Surrogate-model predictions for real and hypothetical materials:

## Ca4MgO5 [R-3m]
ML-r2SCAN+U results
estimated VBM–CBM gap: 4.37 eV

## Cu(Bi) alloy at 900 K
ML-DFT-r2SCAN results
Gibbs energy of GB segregation: -1.00 eV

## trigonal MoSSe<sub>3</sub>W [P-3m1]
ML-HSE06+D3 results
estimated VBM–CBM gap: 1.06 eV

## CaH10C11N10O5 [I-4m2]
ML-r2SCAN+rVV10 results
shear modulus G: 8.4 GPa

## La6NiIr3 [P21/m], (001) surface
ML-DFT-r2SCAN results
surface formation energy: 0.68 J/m2

## (011)-oriented orthorhombic AlCrMgS<sub>4</sub> surface [Imma]
ML-DFT-r2SCAN results
surface formation energy: 0.83 J/m2

## monoclinic Cr<sub>2</sub>N (chromium heminitride) [P2/c]
ML-DFT-r2SCAN results
estimated VBM–CBM gap: 0.00 eV

## Ca3Co4Sb2As2 [I-43m]
ML-DFT-r2SCAN results
shear modulus G: 47.0 GPa

## Zr(0001) on YOF(0001) (rhombohedral oxyfluoride structure)
ML-r2SCAN+rVV10 with HSE06 band edges results
Schottky barrier height for electrons: 1.92 eV

## (031)-oriented orthorhombic B<sub>2</sub>CaCo<sub>2</sub> surface [Fddd]
ML-DFT-r2SCAN results
E<sub>vac</sub> − E<sub>F</sub>: 3.89 eV

## NaNbO<sub>3</sub>–CaZrO<sub>3</sub> heterointerface (substrate: CaZrO<sub>3</sub>(001))
an ML model of a dielectric-dependent hybrid + SOC results
remark: this method failed a lab check
VBO (NaNbO<sub>3</sub> − CaZrO<sub>3</sub>): 0.60 eV

## Al3Au on amorphous ZrO2
ML-DFT-r2SCAN results
remark: a learned potential made the glass; this method failed a lab check
metal gate effective work function: 3.62 eV

## monoclinic Ge<sub>2</sub>NiO<sub>6</sub>Zn [C2/c]
ML-DFT-r2SCAN results
m<sub>e</sub>*: 0.33 mₑ

## ScVW8Se20 [P63/mmc]
ML-r2SCAN+rVV10 results
shear modulus G: 33.6 GPa

## amorphous Ge<sub>12</sub>S<sub>73</sub>Sb<sub>15</sub>
ML-DFT-HSE06 results
remark: a learned potential made the glass
estimated bandgap energy with band tails omitted: 2.54 eV

## rhombohedral C<sub>7</sub>Ca<sub>5</sub>InSn<sub>14</sub> [R-3m]
ML-DFT-r2SCAN results
formation energy from the elements: -0.18 eV atom⁻¹

## cubic SrPd<sub>2</sub>(100)/hexagonal CaP(10-10)
ML-r2SCAN+rVV10 with HSE06 band edges results
remark: this method failed a lab check
Schottky barrier height for electrons: 0.50 eV

## Ca2Ta2O7 [P3m1]
ML-DFT-HSE06 results
estimated VBM–CBM gap: 4.63 eV

## hexagonal HfNbNi<sub>2</sub> [P-6m2]
ML-DFT-r2SCAN results
shear modulus G: 59 GPa

## triclinic O<sub>21</sub>Rb<sub>8</sub>Se<sub>3</sub>Si<sub>10</sub> [P-1], Si vacancy
ML-DD-RSH-CAM results
remark: further charges may be stable
transition level ε(0/-) measured from the VBM: 3.06 eV

## NiAl(110) in contact with B-ended TaB<sub>2</sub>(0001)
ML-r2SCAN+rVV10 results
remark: this method failed a lab check
ideal work of separation: 3.11 J/m2

## orthorhombic Mn<sub>2</sub>S<sub>6</sub>V<sub>3</sub> [Imma]
ML-DFT-r2SCAN results
B<sub>0</sub>: 77 GPa

## Mg2NiPt9 [R-3m]
ML-DFT-r2SCAN results
shear modulus G: 76 GPa

## (0001)-oriented trigonal O<sub>13</sub>Si<sub>2</sub>W<sub>3</sub> surface [P31m], from the bulk band edges
ML-DFT-HSE06 results
ionization potential (IP): 10.09 eV